Estimates for ideal, clean interfaces

{"formula": "platinum(110) grown on tin dioxide (100)", "xc": "ML-estimated r2SCAN+rVV10", "remark": "this method failed a lab check: work of separation", "ideal work of separation (W_sep) [J/m²]": 1.64}
{"formula": "cesium(100) grown on barium metaplumbate (121)", "xc": "ML-estimated r2SCAN+rVV10", "remark": "this method failed a lab check: work of separation", "ideal work of separation (W_sep) [J/m²]": 1.59}
{"formula": "TmIn3(100) grown on dititanium oxide (01-11)", "xc": "ML-estimated r2SCAN+rVV10", "ideal work of separation (W_sep) [J/m²]": 2.32}
{"formula": "molybdenum(110) grown on lithium peroxide (11-20)", "xc": "ML-estimated r2SCAN+rVV10", "remark": "this method failed a lab check: work of separation", "ideal work of separation (W_sep) [J/m²]": 5.25}